Estimates for ideal, clean interfaces

At the surrogate r2SCAN+rVV10 level, a film of Mo₅Si₃(101) [I4/mcm] on MoO₂(010) [P2₁/c] shows a work of separation of 2.37 J/m².
According to surrogate r2SCAN+rVV10, a film of ZrSi₂(010) [Cmcm] on C(100) [Fd3̄m] (remark: this method failed a lab check: work of separation) has a work of separation of 5.14 J/m².
According to surrogate r2SCAN+rVV10, Pnma Co2Si(101) on Im-3m Cs(110) has a work of separation of 1.09 J/m².
According to surrogate r2SCAN+rVV10, a film of Co₂MnAl(111) [Fm3̄m] on NbSe₃(101̄) [P2₁/m] has a work of separation of 2.05 J/m².
At the surrogate r2SCAN+rVV10 level, a film of PrCd(100) [Pm3̄m] on BaMg₂As₂(101̄1) [P3̄m1] (remark: this method failed a lab check: work of separation) shows a work of separation of 1.17 J/m².
At the surrogate r2SCAN+rVV10 level, a film of BaTiO₃(112̄0) [R3m] on Li₂S(110) [Fm3̄m] shows a work of separation of 1.23 J/m².
According to surrogate r2SCAN+rVV10, a film of GeTe(112̄0) [R3m] on Mg₃Nb₆O₁₁(011̄2) [P3̄m1] has a work of separation of 1.41 J/m².
According to surrogate r2SCAN+rVV10, a film of LaNi₂(111) [Fd3̄m] on Ta₂AlC(0001) [P6₃/mmc] has a work of separation of 3.22 J/m².
According to surrogate r2SCAN+rVV10, a film of Fe₄N(111) [Pm3̄m] on Mg₃Sb₂(0001) [P3̄m1] (remark: this method failed a lab check: work of separation) has a work of separation of 1.92 J/m².
At the surrogate r2SCAN+rVV10 level, a film of La(0001) [P6₃/mmc] on Pt(111) [Fm3̄m] shows a work of separation of 4.58 J/m².
According to surrogate r2SCAN+rVV10, P63/mmc NiAs(10-11) on I-42d CuAlTe2(110) (remark: this method failed a lab check: work of separation) has a work of separation of 1.14 J/m².
According to surrogate r2SCAN+rVV10, a film of Si₃N₄(101̄0) [P31c] on Cu₃NbS₄(110) [P4̄3m] has a work of separation of 1.69 J/m².
According to surrogate r2SCAN+rVV10, a film of ScPd₃(110) [Pm3̄m] on LiPd(101̄0) [P6̄m2] has a work of separation of 3.47 J/m².
At the surrogate r2SCAN+rVV10 level, a film of HfC(100) [Fm3̄m] on Cs₂PbCl₆(100) [Fm3̄m] (remark: this method failed a lab check: work of separation) shows a work of separation of 0.31 J/m².
According to surrogate r2SCAN+rVV10, a film of Ti₃Ge(101) [I4̄] on Mo₅Ge₃(101) [I4/mcm] has a work of separation of 4.18 J/m².
At the surrogate r2SCAN+rVV10 level, a film of MoS₂(0001) [P6₃/mmc] on BaPdS₂(110) [Cmcm] shows a work of separation of 0.4 J/m².